Calculated results with some random noise added

When the Sr-Li pair (Sr_Hf–Liᵢ) in monoclinic HfO₂ [#14] is calculated with approximate HSE06 (remark: the host may rearrange around Sr_Hf–Li_i(+2); a lower state of Sr_Hf–Li_i(+2) may be missing; the host may rearrange around Sr_Hf(+2)), the binding energy (positive if they attract) (Fermi level at the host's own trapped hole's level) is -0.11 eV.